Machine-learned estimates follow: all values approximate what the named method would give, and none is a calculation or measurement. Some random noise has been added.

Going by ML-predicted r²SCAN, the relaxed separation work (lower of the values for leaving the impurity on the film or on the substrate) for the TiN (001)/Ta2C (01-12) junction incorporating P at 0.25 monolayer coverage (remark: not checked against measurements) should be 0.6 J/m^2.
In this work, the pair binding energy (neutral pair from neutral constituents, positive means attraction) for Sb on Hf's site next to interstitial Cu in HfZrO4 (Pc, an ordered alloy) at the ML-predicted HSE06 level is 0.9 eV.
System: the Zn_Ge-Ba_Ge complex in diamond-cubic Ge; functional: ML-predicted HSE06; binding energy (positive if they attract) (between neutral defects): about 1.1 eV.
For Mg on B's site next to N on As's site in cubic BAs (F-43m), the ML-predicted HSE06 E_bind for neutral defects (isolated defects minus complex) is about 2.5 eV.
For a system consisting of the La<sub>Si</sub>–H<sub>i</sub> pair in zinc-blende SiGe (ordered mixed crystal), the ML-predicted HSE06 binding energy (positive if they attract) (between neutral defects) is about 2.2 eV.
When a vacancy with four Be on neighbouring lattice sites in diamond-cubic Ge (Fd-3m) with Pt at an interstitial site attached (remark: all defects neutral) is treated with ML-predicted HSE06, the interstitial-to-cluster binding energy is 3.57 eV.
In the case of the C_i defect at the junction of TiSb and SiGe (001) (remark: an idealized interface), the best-site segregation energy (interface minus semiconductor interior) from ML-predicted r²SCAN is -3.6 eV.
[ML-predicted HSE06] The binding energy of the added interstitial for a monovacancy with one Bi substituted in its first shell in Si after capturing an interstitial Fe atom (remark: all defects neutral) is 2.6 eV.
